Values estimated by a neural network for possibly hypothetical materials.

Q: What does ML-HSE06 give for C incorporated on the O sublattice in Al11O15N (P1) (remark: further charges may be stable)?
A: The (0/+) CTL above the VBM is 2.22 eV.

Task: estimate the ML-r2SCAN+rVV10 result for Si28.3Mg5.7B4.2O48.2N13.6 glass (remark: a learned potential made the glass).
Answer: density (d) 2.50 g/cm³

Q: What does ML-r2SCAN give for Sc5Au4Tl (R-3m) (remark: without LO-TO splitting)?
A: The highest-frequency Γ mode without LO–TO splitting is 224 cm^-1.

Task: estimate the ML-r2SCAN result for Zr16ScPd2Rh9 (P312).
Answer: predicted energy band gap 0.00 eV

Task: estimate the ML-r2SCAN result for the (101) facet of Mo5Ge2B (I4/mcm).
Answer: work function φ 4.35 eV

Task: estimate the ML-r2SCAN+rVV10 result for amorphous Mo63La37 oxide (remark: a learned potential made the glass).
Answer: density (d) 5.52 g/cm³

Q: What does ML-r2SCAN+rVV10 give for Zr19.7Ba15.2B6.1O49.6N9.4 glass (remark: a learned potential made the glass)?
A: The Young's modulus of elasticity is 68 GPa.

Task: estimate the ML-HSE06 result for C11H10AgN3O3 (P2/c).
Answer: electronic dielectric constant 3.03

Task: estimate the ML model of a dielectric-dependent hybrid+SOC result for the interface of BaZr0.25Ge0.75O3 with BiGaO3, strained to LaAlO3 (001) (remark: this method failed a lab check).
Answer: electron barrier from BaZr0.25Ge0.75O3 into BiGaO3 0.40 eV

Q: What does ML-r2SCAN+rVV10 with HSE06 band edges give for orthorhombic Cu2MgSiS4 (010) covered by cubic Na2O (110)?
A: The hole barrier from Na2O into Cu2MgSiS4 is -0.85 eV.

Q: What does ML-HSE06 give for Ba2NiAgC (P4/mmm)?
A: The predicted energy band gap is 0.00 eV.

Q: What does ML-r2SCAN give for Mg2InN (Pmmn)?
A: The predicted energy band gap is 0.00 eV.

Q: What does ML-HSE06 give for BaSr2PtRh2O8 (I4mm)?
A: The predicted energy band gap is 0.07 eV.

Q: What does ML-r2SCAN+rVV10 with HSE06 band edges give for HfO2 (100) (Pca21) covered by orthorhombic BaSi2O5 (100)?
A: The hole barrier from BaSi2O5 into HfO2 is 0.99 eV.

Task: estimate the ML-r2SCAN+rVV10 result for Im-3m Nb(110) on I-42d AgAlS2(110) (remark: this method failed a lab check).
Answer: ideal work of separation (W_sep) 2.34 J/m²

Q: What does ML-r2SCAN give for Fe and V on each other's sites in V3Fe (Pm-3n) (charge: 0)?
A: The ΔE for site exchange of a nearby atom pair is 0.79 eV.

Q: What does ML-r2SCAN+rVV10 give for HgCdSeS (I212121)?
A: The bulk elastic modulus is 57 GPa.

Q: What does ML-r2SCAN give for HfZr2C2 (C2/c)?
A: The predicted energy band gap is 0.00 eV.

Task: estimate the ML-r2SCAN+rVV10 result for the cubic Ti3AlN (100)/hexagonal WSe2 (0001) interface (remark: this method failed a lab check).
Answer: ideal work of separation (W_sep) 0.92 J/m²

Task: estimate the ML-r2SCAN on a learned potential's paths result for Al migration by the interstitial mechanism in Ta14Al9Cr5C3N7 (P-31m) (path: the easiest).
Answer: migration energy barrier 0.65 eV

Task: estimate the ML-r2SCAN+rVV10 with HSE06 band edges result for Fm-3m Pt(111) on R-3 Zn2SiO4(21-31) (remark: this method failed a lab check).
Answer: ΦBn 2.25 eV

Task: estimate the ML-r2SCAN+rVV10 result for K6Tb2AlSeBr13 (P3m1).
Answer: me* 0.99 mₑ

Task: estimate the ML-r2SCAN+rVV10 with HSE06 band edges result for Te on S's site in Ag2In2Te3S (C2) (in the growth that favours it most) (remark: further charges may be stable).
Answer: formation energy (EF = Eg/2) -0.07 eV

Q: What does ML-r2SCAN+rVV10 give for K2ZnTe2 (P-4m2)?
A: The effective mass (holes) is 1.05 mₑ.

Q: What does ML-r2SCAN+U give for K3CoF6 (P21/c)?
A: The predicted energy band gap is 2.90 eV.

Task: estimate the ML-r2SCAN+rVV10 with HSE06 band edges result for a hexagonal PtSb (10-10) contact to orthorhombic NaMgF3 (001) (remark: this method failed a lab check).
Answer: ΦBn 4.06 eV

Q: What does ML-r2SCAN+rVV10 with HSE06 band edges give for an orthorhombic HfSi (001) contact to orthorhombic BaCu2Se2 (100) (remark: this method failed a lab check)?
A: The ΦBn is 0.83 eV.

Task: estimate the ML-r2SCAN result for ordered Si1.5Ge1.5N4 (R-3m).
Answer: r2SCAN electronic dielectric constant 5.42

Task: estimate the ML-r2SCAN+rVV10 result for CoRh2S4 (Fd-3m).
Answer: E_f -0.60 eV per atom

Q: What does ML-r2SCAN give for YWB3 (P21/m)?
A: The predicted energy band gap is 0.00 eV.

Q: What does ML-r2SCAN give for ZnNiIr2 (P4/mmm)?
A: The bulk elastic modulus is 253 GPa.

Q: What does ML-r2SCAN+rVV10 give for MoH18Rh2C27O9 (P1)?
A: The predicted energy band gap is 1.44 eV.